## Pb3MnCl8 [C222]
ML-r2SCAN+U+rVV10 results
predicted VBM–CBM gap: 3.36 eV

## MgF5 [P21]
ML-r2SCAN+U+rVV10 results
ΔEf: -1.70 eV per atom